ML estimates for possibly hypothetical materials (not calculations).

ML-r2SCAN meta-GGA run on cobalt lead tin sulfide Co₃PbSnS₂ (R3̄m) finished: average speed of sound = 3.0 km/s
ML-r2SCAN meta-GGA run on F₆O₄Si₃Sr (Fm3̄m) finished: average speed of sound = 4.0 km/s
ML-r2SCAN meta-GGA run on protactinium molybdenum selenide PaMo₆Se₈ (P1) finished: average speed of sound = 2.5 km/s
ML-r2SCAN meta-GGA run on GeHf₆₄ (P4̄3m) finished: average speed of sound = 2.3 km/s
ML-r2SCAN meta-GGA run on ScTiAl4 (F-43m) finished: average speed of sound = 5.8 km/s
ML-r2SCAN meta-GGA run on zirconium selenide Zr₂Se₃ (Cc) finished: average speed of sound = 3.0 km/s
ML-r2SCAN meta-GGA run on strontium gold antimonide Sr₂Au₃Sb (Fmmm) finished: average speed of sound = 1.8 km/s
ML-r2SCAN meta-GGA run on Zr6ZnGa17CoRu7 (Fm-3m) finished: average speed of sound = 3.1 km/s
ML-r2SCAN meta-GGA run on calcium molybdenum oxide CaMoO₄ (P2₁/m) finished: average speed of sound = 2.8 km/s
ML-r2SCAN meta-GGA run on Mg2MnZn20Ir4Ru4 (Cc) finished: average speed of sound = 2.8 km/s
ML-r2SCAN meta-GGA run on ScHfAu4 (P4/mmm) finished: average speed of sound = 2.2 km/s
ML-r²SCAN+rVV10 run on C₁₅H₁₆AgSe₃O₃W (P1̄) finished: average speed of sound = 1.6 km/s
ML-r2SCAN meta-GGA run on Bi₂CMg₂Ti₂ (I4/mmm) finished: average speed of sound = 2.6 km/s
ML-r2SCAN meta-GGA run on cobalt tin silicide CoSn₂Si₂ (C2/m) finished: average speed of sound = 2.8 km/s
ML-r²SCAN+rVV10 run on C₁₆H₁₈Y₄Na₂O₁₂V₂ (P1̄) finished: average speed of sound = 2.6 km/s
ML-r2SCAN meta-GGA run on silver scandium selenide AgScSe₂ (C2/m) finished: average speed of sound = 2.1 km/s
ML-r2SCAN meta-GGA run on Zr2Te (P63/mmc) finished: average speed of sound = 3.0 km/s
ML-r²SCAN+rVV10 run on Ag2ZnSnTe4 (I-42m) finished: average speed of sound = 1.8 km/s
ML-r2SCAN meta-GGA run on scandium niobium nickel silicide ScNbNiSi₂ (C2/m) finished: average speed of sound = 4.5 km/s
ML-r2SCAN meta-GGA run on O₂₂Si₄Ti₅Zn₄ (Cc) finished: average speed of sound = 4.4 km/s
ML-r2SCAN meta-GGA run on Al₃BrGe₃Na₄O₁₂ sodalite finished: average speed of sound = 3.2 km/s
ML-r2SCAN meta-GGA run on intermetallic W₇V₅ (C2/m) finished: average speed of sound = 2.8 km/s
ML-r2SCAN meta-GGA run on Sr3Ga4Al2 (P-6m2) finished: average speed of sound = 3.1 km/s
ML-r²SCAN+rVV10 run on La8Sb7As (Fm-3m) finished: average speed of sound = 2.6 km/s
ML-r2SCAN meta-GGA run on palladium neptunium sulfide Pd₂NpS₄ (I4₁/a) finished: average speed of sound = 2.4 km/s
ML-r²SCAN+U run on MgScMoCrO6 (Pc) finished: average speed of sound = 4.7 km/s
ML-r2SCAN meta-GGA run on intermetallic MgRh₂Cu₂ (P4/mbm) finished: average speed of sound = 2.9 km/s
ML-r2SCAN meta-GGA run on yttrium cobalt germanide YCo₄Ge₆ (I4̄2m) finished: average speed of sound = 3.3 km/s
ML-r²SCAN+rVV10 run on LiInTeSe (P21) finished: average speed of sound = 1.9 km/s
ML-r2SCAN meta-GGA run on intermetallic Sc₂GaAl₃ (I4₁/amd) finished: average speed of sound = 4.7 km/s
ML-r2SCAN meta-GGA run on Hf3Ir2Ga3Ge (P-62m) finished: average speed of sound = 2.6 km/s
ML-r2SCAN meta-GGA run on intermetallic CaAu₂Zn₄ (P4₂/mnm) finished: average speed of sound = 1.6 km/s